Machine-learning estimates, not calculations

With estimated r2SCAN+rVV10, we obtain for the Dy(0001) [P6_3/mmc]/NbP(101) [I4_1md] interface a work of separation of 3.96 J/m². Calculations on the V6C5(0001) [P3_112]/TaB2(10-11) [P6/mmm] interface with estimated r2SCAN+rVV10 yield a work of separation of 4.37 J/m². With estimated r2SCAN+rVV10, we obtain for the MgO(100) [Fm-3m]/KMgF3(100) [Pm-3m] interface a work of separation of 0.58 J/m². Calculations on W(110) on Si-terminated Mo5Si3(110) with estimated r2SCAN+rVV10 (remark: this method has passed no lab check, and failed one on pairs that react) yield a work of separation of 4.3 J/m². Calculations on Pm-3m SrMg(100) on Cmcm ScGe2(010) with estimated r2SCAN+rVV10 yield a work of separation of 2.17 J/m². With estimated r2SCAN+rVV10, we obtain for R-3c Ti2O3(01-12) on Pnma MoGe2(001) a work of separation of 1.86 J/m². With estimated r2SCAN+rVV10, we obtain for Pm-3m LuPd(110) on P-62m Yb3Si5(10-11) a work of separation of 2.35 J/m². With estimated r2SCAN+rVV10, we obtain for P63/mcm Nb5N6(10-10) on I-4 Cu2ZnSnS4(100) (remark: this method failed a lab check: work of separation) a work of separation of 2.12 J/m².